Surrogate-model predictions

At the estimated HSE06 level, the P-on-Se substitution and Cd occupying one W site side by side in bulk 2H-WSe2 shows a E_B (neutral) of 0.61 eV.
According to ML-estimated HSE06, the Be_Al-Li_i pair in alpha-Al2O3 in R-3c has a defect-pair binding energy for Be_Al(0) + Li_i(+1) → Be_Al–Li_i(+1) of 0.57 eV.
At the ML-estimated HSE06 level, a complex of an In atom occupying a Ga site and Sb at a Ga site in wurtzite GaN shows a binding energy in the neutral charge state of -0.01 eV.
According to ML-predicted HSE06, a Fe interstitial next to a Fe interstitial in diamond cubic Si in Fd-3m (remark: shallow levels aren't counted) has a location of ε(+2/+1) above the valence band edge of 0.39 eV.
At the ML-HSE06 level, Pt migration by the interstitial mechanism in Sc2O3 in Ia-3 (bixbyite, charge +2) shows a long-range migration barrier of 1.9 eV.
According to estimated HSE06, one Sr atom in place of a host La atom directly beside Be on the La sublattice in rhombohedral LaAlO3 in R-3c has an energy lowering upon pairing, Be_La(-3) + Sr_La(-1) → Be_La–Sr_La(-4) of -0.27 eV.
According to ML-estimated HSE06, substitutional Cd on the Hf site adjacent to the Li interstitial in HfO2 in Pca21 (remark: shallow levels aren't counted) has a ε(+1/0) referenced to the valence band edge of 0.91 eV.
At the ML-HSE06 level, the N_O-O_i complex in β-Ga2O3 shows a binding energy (positive if they attract) (N_O(+2) + O_i(+1) → N_O–O_i(+3)) of 1.64 eV.
At the ML-predicted HSE06 level, the nearest-neighbour configuration of C substituting for O and one Mg atom in place of a host Sn atom in α-SnO in P4/nmm shows a binding energy of the neutral pair of 1.18 eV.
According to surrogate HSE06, the nearest-neighbour configuration of Te occupying one O site and Sn on the Si sublattice in α-quartz SiO2 in P3221 (remark: shallow levels aren't counted) has a thermodynamic charge transition level (+1/0) from the valence band of 2.17 eV.
According to ML-HSE06, a complex of interstitial F and Te substituting for O at nearest-neighbour separation in InGaZnO4 in P2/m (an ordered alloy) has a pair binding energy for a Fermi level at the valence band's top of 1.44 eV.
At the ML-estimated HSE06 level, one K atom in place of a host Zr atom with substitutional Ga on the Zr site as its nearest neighbour in monoclinic ZrO2 in P21/c (remark: shallow levels aren't counted) shows a (-2/-4) level measured from the valence band maximum of 2.37 eV.